Rough figures, taken from calculations and perturbed at random.

Entry for Hf on Zr's site next to Si on Zr's site in monoclinic ZrO2 (P21/c): approximate PBE0 pairing energy (energy released on pairing) for Hf_Zr⁰ + Si_Zr⁺ ⇌ (Hf_Zr-Si_Zr)⁺ = -0.1 eV.
The table lists the approximate HSE06 energy of the highest-lying transition state in which the impurity atom moves for vacancy-mediated Na diffusion on the Mg sublattice in rock-salt magnesium monoxide (Fm-3m, charge state -3) (remark: The guest and the vacancy have formal charges of one sign, so they may repel, and be kept together only by the definition) as about 1.48 eV.
The predicted lowest total energy found for defects 4.24 Å apart minus that of the nearest pair in the -1 charge state for the N-Ti pair (N_O–Ti_Hf) in ordered Hf0.5Zr0.5O2 (Pc, an ordered alloy), using approximate r2SCAN, is 0.30 eV.
Note that the approximate HSE06+SOC valence band offset ΔEv (positive if lower in In0.25Al0.75As0.875P0.125) for an Al0.5625Ga0.4375As0.4375P0.5625/In0.25Al0.75As0.875P0.125 heterostructure on a (001) GaAs substrate is -0.17 eV.
